Rough figures, taken from calculations and perturbed at random.

Estimated barrier height ΦBp for ErSi on O-terminated diamond(110) (remark: this method failed its lab check; 4f levels left out) (approximate r²SCAN with HSE06 band edges): about 3.24 eV.
The barrier height ΦBp for the largely disordered Zn–Al2O3 interface, interfacial oxygen 4.5 nm⁻² (remark: a learned potential made the glass; doubtful), according to approximate r²SCAN with HSE06 band edges, is about 3.9 eV.
The hole barrier height that approximate r²SCAN with hybrid band edges assigns to Ge0.6Si0.4O2 in contact with GaN (remark: a learned potential made the glass) is about 2.8 eV.
Density functional theory with approximate r²SCAN with HSE06 band edges puts the barrier height ΦBp for Al deposited on CdSe(000-1) (remark: this method failed a lab check: a barrier's change between two contacts on one III–V crystal; this method failed a lab check: a barrier's change between two nitrides or other such compounds on Si or Ge) at about 1.63 eV.
The approximate r²SCAN+rVV10 with HSE06 band edges functional places the barrier height ΦBp for AcH2(111) [Fm-3m] deposited on CrGeTe3(0001) [R-3] (remark: this method failed a lab check: a barrier's change between two metals on one substrate) at 0.29 eV.
Note on monolayer SnS2 on a Ca2N electrode (remark: the sheet didn't stay whole; this method failed a lab check: a barrier's change between two contacts, against spectra): barrier height ΦBp with approximate r²SCAN+rVV10 with HSE06 band edges is 2.16 eV.
Question: For Fm-3m NiSi2(111) on Fm-3m Xe(111) (remark: this method failed a lab check: a barrier's change between two metals on one substrate), what is the barrier height ΦBp in approximate r²SCAN+rVV10 with HSE06 band edges? Answer: 3.50 eV.
At the approximate r²SCAN with HSE06 band edges level, the barrier height ΦBp for the crystalline Ta3Ni–ZrO2 interface, interfacial oxygen 2 nm⁻² (remark: a learned potential made the glass; doubtful) is about 4.74 eV.
Our approximate r²SCAN with HSE06 band edges estimate of the barrier height ΦBp for TiIr deposited on 6H-SiC(0001) (remark: this method failed its lab check) is 1.57 eV.
Approximate r²SCAN+rVV10 with HSE06 band edges predicts the barrier height ΦBp for C(0001) [P63/mmc] deposited on LiTaO3(11-20) [R3c] (remark: this method failed a lab check: a barrier's change between two metals on one substrate) to be 4.20 eV.
Within the approximate r²SCAN with hybrid band edges approximation, the hole barrier height for amorphous La2Ti2O7 on InGaAs2 (remark: a learned potential made the glass; this method failed its lab check) takes the value 2.5 eV.
The approximate r²SCAN+rVV10 with HSE06 band edges result for the barrier height ΦBp of Pd2Si(10-10) [P-62m] deposited on LuN(100) [Fm-3m] (remark: this method failed a lab check: a barrier's change between two metals on one substrate) is 0.9 eV.
For a system consisting of Ir2Si deposited on Ge(110), the approximate r²SCAN with HSE06 band edges barrier height ΦBp is about 0.07 eV.
Approximate r²SCAN+rVV10 with HSE06 band edges puts the barrier height ΦBp for Pd20Te7(01-12) [R-3] deposited on BaTiO3(100) [Amm2] (remark: this method failed a lab check: a barrier's change between two metals on one substrate) at about 2.92 eV.
When monolayer BiOBr on a Cu(111) electrode (remark: this method failed a lab check: a barrier's change between two contacts, against spectra) is treated with approximate r²SCAN+rVV10 with HSE06 band edges, the barrier height ΦBp is about 3.3 eV.
